These calculated values have been blurred a little, so none is exact.

Method: approximate DFT-r2SCAN; property: segregation energy per defect; structure: a (10-13) ruthenium grain boundary (form 2) containing an interstitial carbon impurity at position 1; value: -0.50 eV.
Note that the approximate HSE06 (VASP, on a learned potential's structure, coarse mesh) segregation energy per defect for a Σ = 9 (114) CSL boundary in molybdenum with the atom at the expanded site replaced by sulfur is -1.79 eV.
[approximate r2SCAN (Ansatz, on a learned potential's structure, grain ang: 15, mesh ang: 48, relaxed ang: 10)] The segregation energy per defect for the O-decorated Σ11(113) boundary in Ir (interstitial position 1) is about -1.8 eV.
Q: What is the approximate DFT-r2SCAN segregation energy per defect for the W Σ9(114) grain boundary with O at interstitial site 1 (2× supercell)? A: -2.76 eV.
